According to ML-r2SCAN meta-GGA, monoclinic MnAg₂Au₉ (#12) has a plasma frequency of 6.41 eV.
According to ML-r2SCAN+rVV10, amorphous C37B51Si12 at 2.527 g/cm³ (remark: a learned potential made the glass) has an energy of formation ΔE_f of 0.25 eV/atom.